## TlNbO4 in P2/c, (010) surface
ML-r2SCAN meta-GGA results
IP: 7.2 eV